Surrogate-model predictions

| Crystal | Symmetry | System | Method | Binding energy Eb (> 0 is attractive) for V(O)^0 + N(i)^3- ⇌ (V(O)–N(i))^3- [eV] |
|---|---|---|---|---|
| monoclinic HfO2 | P21/c | vacancy of O next to interstitial N | estimated HSE06 | 1.01 |